Calculated results with some random noise added

Compound; Space group; System; Functional; Remark; Result
Si3N4; P63/m; La on interstitial sites with charge +3, β-phase; approximate r2SCAN; -; hopping barrier for long-range diffusion (along [0 0 1]) 0.12 eV
polar orthorhombic HfO2; Pca21; Si_Hf substitutional defect as a nearest neighbour of a vacancy left by a missing O atom; approximate HSE06; -; energy of the 0/-1 transition above the valence band top 4.93 eV
germanium; -; 0 state of C on Ge moving with a neighbouring V_Ge; approximate HSE06; "The final single points moved r2SCAN's barrier by -0.16 eV, so it depends on the k-points, or on which electronic state a run finds; At the lowest form or the saddle a carrier is only weakly bound, and spreads over much of the supercell"; hopping barrier for long-range diffusion (in all three dimensions) 1.99 eV
zinc-blende BAs; -; C_As-H_i pair; approximate HSE06; -; binding energy (positive if they attract) (Fermi level at the valence band's top) 1.88 eV
ZnS; F-43m; N_S bound to a nearest-neighbour S vacancy carrying total charge +1, zinc-blende; approximate HSE06; -; hopping barrier for long-range diffusion (in all three dimensions) 2.7 eV
ZrO2; P21/c; vacancy-mediated N diffusion, monoclinic, on O's site, paired with a vacancy of O, charge -1; approximate r2SCAN; -; hopping barrier for long-range diffusion (along [0 1 0]) 2.86 eV
bixbyite Y2O3; -; Hf on the Y site paired with interstitial H; approximate HSE06; at or just beyond a band edge in HSE06; transition level above valence band (-1/-2) 5.95 eV
hexagonal La2O3; P-3m1; F on O's site next to Ge on La's site; approximate HSE06; a level of F_O(0) may be missing; neutral-state association energy 3 eV